Compound & Space group & Method & Result \\
\hline
As4Mg11Te5 & P-1, #2 & ML-HSE06 & estimated energy gap 2.0 eV \\
Cd3Si10PtO23F2 & P21212 & ML-r²SCAN & bulk elastic modulus 47 GPa \\